Estimates for ideal, clean interfaces

When BaMg2Sb2(0001) (P-3m1)/ZnSe(111)A (F-43m) is calculated with ML-predicted r2SCAN+rVV10, the work of separation per unit area is 0.77 J m⁻². We ran ML-predicted r2SCAN+rVV10 on TiGe2(001) (Fddd)/GaF3(0001) (R-3c) (remark: this method failed a lab check: work of separation) and found that its work of separation per unit area is 1.62 J m⁻². When Y(0001) on SrHfO3(001) (orthorhombic perovskite structure) is calculated with ML-predicted r2SCAN+rVV10 (remark: this method failed a lab check: a work of adhesion's change between two substrates), the interface separation energy is 1.78 J m⁻². When a W(110)/Ca-terminated CaZrO3(010) stack is calculated with ML-predicted r2SCAN+rVV10 (remark: this method failed a lab check: a work of adhesion's change between two substrates), the interface separation energy is 1.49 J m⁻². When R3m InSe(0001) on R-3m Ba3Nb2O8(0001) is calculated with ML-predicted r2SCAN+rVV10, the work of separation per unit area is 0.24 J m⁻². We ran ML-predicted r2SCAN+rVV10 on TaNi2(110) (I4/mmm)/LaB6(111) (Pm-3m) and found that its work of separation per unit area is 3.01 J m⁻². We ran ML-predicted r2SCAN+rVV10 on WS2(0001) (P6_3/mmc)/Ba2MgWO6(111) (Fm-3m) and found that its work of separation per unit area is 0.47 J m⁻². We ran ML-predicted r2SCAN+rVV10 on YSi2(11-20) (P6/mmm)/InSiTe3(0001) (P-31m) (remark: this method failed a lab check: work of separation) and found that its work of separation per unit area is 0.71 J m⁻². We ran ML-predicted r2SCAN+rVV10 on a Pt(111)/MoSi2(110) stack (remark: this method has passed no lab check, and failed one on pairs that react) and found that its interface separation energy is 4.23 J m⁻². We ran ML-predicted r2SCAN+rVV10 on MoO2(100) (P2_1/c)/SiO2(10-10) (P3_221) (remark: this method failed a lab check: work of separation) and found that its work of separation per unit area is 4 J m⁻². When I-43d Bi4Ge3O12(110) on I23 Bi12SiO20(110) is calculated with ML-predicted r2SCAN+rVV10, the work of separation per unit area is 1.07 J m⁻². When a Li(110)/Ti2N(110) stack is calculated with ML-predicted r2SCAN+rVV10 (remark: this method has passed no lab check, and failed one on pairs that react), the interface separation energy is 1.95 J m⁻². We ran ML-predicted r2SCAN+rVV10 on ZnGa2S4(100) (I-4)/Cs2ZrCl6(100) (Fm-3m) and found that its work of separation per unit area is 0.17 J m⁻². We ran ML-predicted r2SCAN+rVV10 on TbHg(110) (Pm-3m)/PtGeSe(100) (Pca2_1) (remark: this method failed a lab check: work of separation) and found that its work of separation per unit area is 2.27 J m⁻². We ran ML-predicted r2SCAN+rVV10 on TaN(11-20) (P-6m2)/V2C(010) (Pbcn) and found that its work of separation per unit area is 5.11 J m⁻². When Cmcm TaB(010) on I-43d Sc4C3(100) is calculated with ML-predicted r2SCAN+rVV10 (remark: this method failed a lab check: work of separation), the work of separation per unit area is 4.35 J m⁻². We ran ML-predicted r2SCAN+rVV10 on Pb(100) (Fm-3m)/Ta5B6(010) (Cmmm) and found that its work of separation per unit area is 2.02 J m⁻². When Pmn21 WTe2(001) on P4/mmm CoPt(100) is calculated with ML-predicted r2SCAN+rVV10, the work of separation per unit area is 1.36 J m⁻². When Pd(110) (Fm-3m)/Cs2O(10-14) (R-3m) is calculated with ML-predicted r2SCAN+rVV10 (remark: this method failed a lab check: work of separation), the work of separation per unit area is 1.42 J m⁻². We ran ML-predicted r2SCAN+rVV10 on P63/mmc Pm(0001) on P-421c Pd4Se(001) and found that its work of separation per unit area is 3.97 J m⁻². When TbZn(110) (Pm-3m)/TiN(100) (Fm-3m) is calculated with ML-predicted r2SCAN+rVV10, the work of separation per unit area is 2.02 J m⁻². When Pm-3m LaPd3(100) on P-6m2 MoC(10-10) is calculated with ML-predicted r2SCAN+rVV10, the work of separation per unit area is 4.03 J m⁻². We ran ML-predicted r2SCAN+rVV10 on a TiAl(101)/Li-terminated LiAlO2(101) stack (remark: this method failed a lab check: a work of adhesion's change between two substrates) and found that its interface separation energy is 1.14 J m⁻². When an Y(0001)/V-terminated V3Si(001) stack is calculated with ML-predicted r2SCAN+rVV10 (remark: this method has passed no lab check, and failed one on pairs that react), the interface separation energy is 3.06 J m⁻².